rubidium bichromate (11-1) (space group No. 15) by ML-BEEF-vdW, on RPBE's structures → E_ads(H) from BEEF-vdW -0.49 eV
amorphous SiO2/HfO2 interface modified by an oxide layer of 75 at.% Ho and 25 at.% V on a cation basis by ML-r2SCAN meta-GGA (remark: a learned potential made the glass; this method failed a lab check; the HfO2 is largely crystalline) → threshold-voltage change (ΔVTH) -0.262 V
Fr3Cs3Rb2Cd4H16 (space group No. 2) by ML-r2SCAN+rVV10 → direction-averaged phonon thermal conductivity of the isotopically pure crystal at 300 K from the Boltzmann transport equation with r2SCAN 0.61 W/m·K
MgV2Tc2 (103) (space group No. 123) by ML-r2SCAN meta-GGA → E_surf 2.37 J/m2
Ni4TiGeS8 (space group F-43m), at 300 K by ML-r2SCAN+U → isotopically pure lattice thermal conductivity 10.3 W/m·K
ScMoIrS6 (space group No. 14), at 300 K by ML-r2SCAN+rVV10 → isotopically pure lattice thermal conductivity 8.2 W/m·K
AuAlSe2 (space group Cc), Mg on Al's site by ML-r2SCAN with HSE06 band edges (remark: further charges may be stable) → (0/-) charge transition level above the VBM 0.14 eV
Cs7LaZn7P12 (space group No. 8) by ML-HSE06 hybrid DFT → estimated energy gap 1.14 eV
CoSn2 deposited on 3C-SiC (110) by ML-r2SCAN with HSE06 band edges (remark: this method failed a lab check) → ΦBn 0.64 eV
SrTiTeO6 (space group No. 149) by ML-HSE06 hybrid DFT → total (electronic + ionic) dielectric constant 12.6
LaAl2Zn6Au4O3 (space group No. 63) by ML-r2SCAN meta-GGA → estimated energy gap 0.00 eV
Si6H10Cl4CuN8 (space group P21/c) by ML-HSE06 hybrid DFT → estimated energy gap 3.41 eV